Compound	Symmetry	Case	Method	Heat capacity weighted anharmonic linewidth percent of frequency
Cu2MgSiSe3O	Cm	at 300 K	ML-r2SCAN	3.45
CaMnCl4	Cmmm	at 300 K	ML-r2SCAN+U+rVV10	4.13
Mg2NBr	R-3m	at 300 K	ML-r2SCAN	2.26
dysprosium disulfide (DyS2)	P21/c	at 300 K	ML-r2SCAN	2.02
Cs2LiAsO4	Cmc21	at 300 K	ML-r2SCAN	4.60
Ba7Zr(BiO3)6	R-3	at 300 K	ML-r2SCAN	6.49
ZnMnGa2O6	R3	at 300 K	ML-r2SCAN+U	2.00
Tl3TaSe4	P63	at 300 K	ML-r2SCAN	6.96
Hg5Zn7S12	I-4	at 300 K	ML-r2SCAN+rVV10	3.36
SrSbAsO6	P312	at 300 K	ML-r2SCAN	1.02
Sc4O3(BO3)2	P21/c	at 300 K	ML-r2SCAN	2.46
La2ZnSiO6	P21/c	at 300 K	ML-r2SCAN	3.15